Estimated by a model fitted to DFT

When tin (100) deposited on vanadium disilicide (0001) (C40 type) is calculated with ML-predicted r2SCAN+rVV10 (remark: this method has passed no lab check, and failed one on pairs that react), the work of separation is 1.67 J/m2.
We ran ML-predicted r2SCAN+rVV10 on a film of HoTl (110) on BaCu2O2 (101) (remark: this method failed a lab check: work of separation) and found that its work of separation is 2.03 J/m2.
When a film of calcium chromate (100) on cubic germanium telluride (110) is calculated with ML-predicted r2SCAN+rVV10, the work of separation is 0.45 J/m2.
We ran ML-predicted r2SCAN+rVV10 on a film of Pd20Te7 (11-20) on magnesium iodide (01-11) (remark: this method failed a lab check: work of separation) and found that its work of separation is 0.61 J/m2.
When Pm-3m YbIn(100) on Pnma Cr3C(001) is calculated with ML-predicted r2SCAN+rVV10, the work of separation is 3.39 J/m2.
We ran ML-predicted r2SCAN+rVV10 on iron (110) deposited on vanadium carbide (110) (rock salt type) (remark: this method has passed no lab check, and failed one on pairs that react) and found that its work of separation is 5.06 J/m2.
When a film of silver (110) on ditantalum nitride (10-10) is calculated with ML-predicted r2SCAN+rVV10, the work of separation is 2.4 J/m2.
When a film of tantalum phosphide (103) on niobium pentoxide (111) is calculated with ML-predicted r2SCAN+rVV10 (remark: this method failed a lab check: work of separation), the work of separation is 1.22 J/m2.
When a film of bcc tungsten (100) on hexagonal carbon (0001) is calculated with ML-predicted r2SCAN+rVV10, the work of separation is 1.66 J/m2.
When Fm-3m Ni(110) on Pnma Sb2Se3(100) is calculated with ML-predicted r2SCAN+rVV10 (remark: this method failed a lab check: work of separation), the work of separation is 2.08 J/m2.
We ran ML-predicted r2SCAN+rVV10 on a film of Ag3Sn (100) on niobium diselenide (0001) and found that its work of separation is 0.9 J/m2.
We ran ML-predicted r2SCAN+rVV10 on CuAu (101) deposited on magnesium titanate (10−14) (ilmenite type) (remark: this method failed a lab check: a work of adhesion's change between two substrates) and found that its work of separation is 0.78 J/m2.
We ran ML-predicted r2SCAN+rVV10 on a film of Zr3AlN (001) on strontium fluoride (110) (remark: this method failed a lab check: work of separation) and found that its work of separation is 0.9 J/m2.
We ran ML-predicted r2SCAN+rVV10 on a film of Mg3NF3 (100) on nickel chloride (0001) and found that its work of separation is 0.43 J/m2.
We ran ML-predicted r2SCAN+rVV10 on I-42m Zr3GeO8(001) on P2/c InTaO4(010) and found that its work of separation is 2.39 J/m2.
We ran ML-predicted r2SCAN+rVV10 on P4/nmm BaZrN2(001) on Fd-3m Co3O4(100) and found that its work of separation is 2.87 J/m2.